Calculated results with some random noise added

Crystal & Case & Theory & Result \\
\hline
monoclinic hafnia & H_i–C_O & approximate hybrid DFT (HSE06) & (3+/+) charge transition level below the CBM 3.32 eV \\
wurtzite gallium(III) nitride & H_i–Be_Ga & approximate hybrid DFT (HSE06) & pair binding energy (positive means attraction) for Fermi level in the middle of the gap 1.63 eV \\
monoclinic gallium(III) oxide & Sn_Ga–C_O & approximate hybrid DFT (HSE06) & (+/-) charge transition level above the VBM 3.27 eV \\